Surrogate-model predictions

ML-predicted HSE06 gives the Cl_C-O_i pair in diamond a reaction energy gain for Cl_C(-1) + O_i(0) → Cl_C–O_i(-1) of 5.3 eV.
surrogate HSE06 predicts that a complex of a Sb_Ce substitution and a vacancy on the O site in fluorite CeO2 has a E_B (neutral) of 0.95 eV.
ML-predicted HSE06 predicts that Br_O + V_O complex in charge state +1 in θ-Al2O3 has an activation energy for migration of 4.31 eV.
ML-predicted HSE06 predicts that the Ge_Si-V_Si complex in 3C-SiC has a binding energy (positive if they attract) (between neutral defects) of -0.03 eV.
ML-predicted HSE06 gives substitutional Be on the In site as a nearest neighbour of Be at an interstitial site in bixbyite In2O3 a binding energy at E_F = mid-gap of 1.78 eV.
ML-HSE06 gives Mn on In's site next to Zn on In's site in zinc-blende InP in F-43m (remark: shallow levels aren't counted) a -1/-2 level relative to the VBM of 0.81 eV.
ML-HSE06 gives the Nb_B-Co_i complex in BN in F-43m (remark: shallow levels aren't counted) a (0/-1) level measured from the valence band maximum of 4.6 eV.
surrogate HSE06 predicts that Lu on Hf's site next to interstitial Mn in monoclinic HfO2 has a binding energy evaluated at mid-gap of 0.6 eV.
ML-predicted HSE06 gives S on N's site next to interstitial K in Si2N2O in Cmc21 a binding energy associated with S_N(-1) + K_i(-1) → S_N–K_i(-2) of -0.23 eV.
estimated HSE06 gives substitutional Al on the Ga site paired with Ag occupying one In site at nearest-neighbour distance in InGaZnO4 in P2/m (an ordered alloy) a binding energy (positive if they attract) (between neutral defects) of 0.08 eV.
surrogate HSE06 predicts that C occupying one Si site next to the Fe-on-Si substitution in HfSiO4 in I41/amd has a binding energy (positive if they attract) (C_Si(-2) + Fe_Si(-2) → C_Si–Fe_Si(-4)) of -0.57 eV.
ML-predicted HSE06 predicts that a complex of substitutional gold on the silicon sublattice and tantalum on the silicon site in c-Si has a binding energy in the neutral charge state of 1.54 eV.
ML-estimated r2SCAN predicts that Cr migration by the vacancy mechanism in CoSi2 in Fm-3m (fluorite-type, on Co's site, paired with a vacancy of Co) has a kinetic barrier to long-range diffusion of 2.54 eV.
ML-predicted HSE06 gives As on F's site next to Hf on Ca's site in CaF2 in Fm-3m a neutral complex dissociation energy of 7.81 eV.
estimated HSE06 predicts that Fe replacing a Ga atom next to Si replacing a Ga atom in monoclinic Ga2O3 has a binding energy for Fe_Ga(0) + Si_Ga(+1) → Fe_Ga–Si_Ga(+1) of 0.02 eV.
estimated HSE06 predicts that a complex of C substituting for S and a Mo_W substitution in 2H-WS2 in P63/mmc (remark: shallow levels aren't counted) has a 0/-1 level relative to the VBM of 0.54 eV.